Surrogate-model predictions

* cubic Fe(100)/bct In(101) interface: estimated r2SCAN+rVV10 interface separation energy 2.68 J/m^2